cubic TaN(100)/cubic Nb₃Ge(110), coincidence cell 2 by ML-r2SCAN+rVV10 (remark: this method failed a lab check) → work of separation 3.64 J/m²
Sm4Ge3O12 in R3c by ML-r²SCAN → mean electron effective mass 0.50 electron masses
FeB₄/GaAs(110) Schottky junction by ML-r²SCAN → interface energy 1.81 J/m²
Sb(0001)/ML WS₂ contact by ML-r2SCAN+rVV10 with HSE06 band edges (remark: this method failed a lab check) → electron barrier 0.40 eV
tetragonal Cu₂CdSnS₄(001)/cubic TaN(100), coincidence cell 2 by ML-r2SCAN+rVV10 (remark: this method failed a lab check) → work of separation 1.33 J/m²
MgPd/AlGaAs₂(001) Schottky junction by ML-r2SCAN with HSE06 band edges (remark: this method failed a lab check) → electron barrier 0.89 eV
tetragonal Sn(100)/cubic BP(110) by ML-r2SCAN+rVV10 (remark: this method failed a lab check) → work of separation 1.29 J/m²
Sr₂Si₄Se₁₃ in P2₁/c, monoclinic by ML-r²SCAN → mean lattice thermal conductivity with one isotope of each element at 300 K by the Boltzmann equation in r2SCAN 0.45 W/(m K)